As discussed, the ML-estimated average volume per atom of CeSeF is 19.90 Å^3. As discussed, the ML-estimated average volume per atom of Pt1 V2 is 13.87 Å^3. As discussed, the ML-estimated average volume per atom of Fe1.5Ru0.5NbGa is 13.17 Å^3. As discussed, the ML-estimated average volume per atom of Rb2C2O5BrH5S2 is 15.32 Å^3. As discussed, the ML-estimated average volume per atom of Bi1 Ca3 Nb2 O9 is 13.32 Å^3. As discussed, the ML-estimated average volume per atom of B2 H2 La2 O10 Te1 is 11.67 Å^3. As discussed, the ML-estimated average volume per atom of B6 Cu5 Na8 O18 is 12.50 Å^3. As discussed, the ML-estimated average volume per atom of F22Ni5Zr3 is 12.52 Å^3.